Neural-network predictions for possibly hypothetical materials (not simulated directly):

## V3Te3BrCl2 (F-43m)
ML-r²SCAN+rVV10 results
shear modulus of elasticity: 16 GPa

## hexagonal Nb3S4 (10-10) on monoclinic Cu2SnS3 (010)
ML-r²SCAN+rVV10 with HSE06 band edges results
remark: this method failed a lab check
electron barrier height: 0.0 eV

## glassy Hf14.4La9.4Al7.2Si5.1O63.9
ML-r²SCAN+rVV10 results
remark: a learned potential made the glass
material density: 6.5 g/cm3

## BaCaMnSe3 (Cmcm)
ML-r²SCAN+rVV10 results
electron band mass: 0.6 m_0